Rough figures, taken from calculations and perturbed at random

Migration of the zirconium interstitial in fluorite-type CaF2 (+4 charge state) was studied in approximate DFT-r2SCAN (remark: 2 of the search's elastic bands or relaxations gave no result, which could hide a lower path; In r2SCAN a form with the displaced host atom further from the guest, or the host further rearranged, lies up to 0.8 eV below the lowest compact form; The r2SCAN search in 324 sites also met a path whose top is at only about 2.4 eV; The lowest form's or the saddle's largest moves, in the smaller cell and then in HSE06, add up to over 0.8 Å, so HSE06's value is less sure), where its migration barrier in all three dimensions equals 2.61 eV.
Within approximate DFT-r2SCAN, migration of the copper interstitial in zinc blende GaP (+1 charge state) is found to have a migration barrier in all three dimensions of 0.49 eV.